1. Cu2MgAl3PS5 in R3m, No. 160: ML-DFT (r2SCAN) predicted Eg 1.5 eV
2. Zr3TiC2Sb in P21/m: ML-DFT (r2SCAN) predicted Eg 0.0 eV
3. ScPO4(100) covered by Pt3Sn(111): ML-r2SCAN+rVV10 with HSE06 band edges barrier height ΦBn 2.6 eV
4. Pt3Rh in Pm-3m, neutral Pt vacancy, Pt-rich: ML-DFT (r2SCAN) defect formation energy 0.9 eV
5. BaCaCuAl in R3m, No. 160: ML-r2SCAN+rVV10 heat of formation -0.1 eV/atom
6. Fe2WAl(110) slab in P4/mmm, No. 123: ML-DFT (r2SCAN) work function φ 4.8 eV
7. TaPt2/F-terminated diamond(110) interface: ML-r2SCAN with HSE06 band edges (remark: this method failed a lab check) barrier height ΦBn 0.8 eV
8. Ag2GeTeO6 in R3, No. 146: ML-hybrid DFT (HSE06) predicted Eg 2.0 eV
9. Ba2Sb2O7 in P4/n, No. 85, V_Sb^× defect, Sb-rich: ML-DFT (r2SCAN) defect formation energy 9.4 eV
10. Na3Y3ZrS8 in R-3m, (0001) surface, from the bulk band edges: ML-hybrid DFT (HSE06) ionization potential (IP) 4.2 eV
11. Fm-3m VH2(111) on P3121 B2O3(10-11), fit 2: ML-r2SCAN+rVV10 with HSE06 band edges (remark: this method failed a lab check) barrier height ΦBn 3.3 eV
12. NiGe2O5 in Cm, No. 8, nickel vacancy diffusion, ion charge: 2, path: the easiest: ML-HSE06 on a learned potential's paths migration barrier 1.4 eV
13. zinc blende-type BN(110) covered by Ta(110): ML-r2SCAN+rVV10 with HSE06 band edges barrier height ΦBn 3.3 eV
14. KMnGeB5 in P-1, No. 2: ML-DFT (r2SCAN) optical permittivity ε_opt 11
15. NaBSe2 in R-3c, No. 167: ML-DFT (r2SCAN) (remark: without LO-TO splitting) ω_max(Γ) 784 cm^-1
16. CaZrGa2Ag5Ge2(112) slab in P4/nmm, No. 129: ML-r2SCAN+rVV10 work function φ 4.2 eV
17. Cr2Pd7 in Fmmm: ML-DFT (r2SCAN) modulus of rigidity 60 GPa
18. Co3Fe2O5(011) slab in Immm, No. 71, from the bulk band edges: ML-r2SCAN+U ionization potential (IP) 4.5 eV
19. Nb7Co3Ge3(01-3) slab in P-1, No. 2: ML-DFT (r2SCAN) work function φ 4.2 eV
20. AgBSe2 in R-3m, No. 166, Ag_i defect: ML-hybrid DFT (HSE06) (remark: further charges may be stable) E(+/0) - E_VBM 1.4 eV
21. InxGa1−xAs (x = 0.6875)/AlSb interface grown on GaAs0.25Sb0.75(110): ML-HSE06 with spin–orbit coupling (remark: this method failed a lab check) barrier height for electrons going from the first layer to the second layer 1.1 eV
22. Ti5Te4(110)/LiI(100) stack: ML-r2SCAN+rVV10 (remark: this method failed a lab check) work of separation (WoS) 0.2 J/m^2
23. Al4VC3(11-23) slab in P6_3/mmc, No. 194: ML-DFT (r2SCAN) work function φ 3.9 eV
24. YZn(110) on Si2N2O(110): ML-r2SCAN+rVV10 with HSE06 band edges (remark: this method failed a lab check) barrier height ΦBn 3.2 eV